Surrogate-model predictions

formula, system, method, remark, ε(+4/+3) above the valence band maximum [eV]
α-Al2O3, Se on O's site next to Y on Al's site, ML-estimated HSE06, shallow levels aren't counted, 0.3